Neural-network predictions for known or invented materials.

largely disordered LaTc/a-Al₂O₃ stack by ML-r²SCAN (remark: a learned potential made the glass; this method failed a lab check) => effective work function of the metal on the dielectric 3.18 eV
crystalline molybdenum monocarbide/a-HfSiO₄ stack by ML-r²SCAN (remark: a learned potential made the glass; this method failed a lab check) => effective work function of the metal on the dielectric 4.45 eV
crystalline HfZrN₂/a-SiO₂ stack by ML-r²SCAN (remark: a learned potential made the glass; this method failed a lab check) => effective work function of the metal on the dielectric 4.47 eV
Re3Ir on amorphous SiO2 by ML-r²SCAN (remark: a learned potential made the glass; this method failed a lab check) => effective work function of the metal on the dielectric 4.47 eV
crystalline Lu3RhN4 on amorphous HfO2 by ML-r²SCAN (remark: a learned potential made the glass; this method failed a lab check) => effective work function of the metal on the dielectric 4.04 eV
crystalline PtW/a-HfSiO₄ stack by ML-r²SCAN (remark: a learned potential made the glass; this method failed a lab check) => effective work function of the metal on the dielectric 4.85 eV
Ni₃Sr/a-HfO₂ stack by ML-r²SCAN (remark: a learned potential made the glass; this method failed a lab check) => effective work function of the metal on the dielectric 3.41 eV
Co₃Au/a-HfSiO₄ stack by ML-r²SCAN (remark: a learned potential made the glass; this method failed a lab check) => effective work function of the metal on the dielectric 4.66 eV
crystalline MoTi/a-HfSiO₄ stack by ML-r²SCAN (remark: a learned potential made the glass; this method failed a lab check) => effective work function of the metal on the dielectric 4.10 eV
largely disordered LaTc/a-ZrO₂ stack, with 7 O/nm² at the interface by ML-r²SCAN (remark: a learned potential made the glass; this method failed a lab check) => effective work function of the metal on the dielectric 3.42 eV
crystalline ZrWC₂/a-Al₂O₃ stack, with 4.5 O/nm² at the interface by ML-r²SCAN (remark: a learned potential made the glass; this method failed a lab check) => effective work function of the metal on the dielectric 4.09 eV
largely disordered LuTi/a-ZrO₂ stack by ML-r²SCAN (remark: a learned potential made the glass; this method failed a lab check) => effective work function of the metal on the dielectric 3.51 eV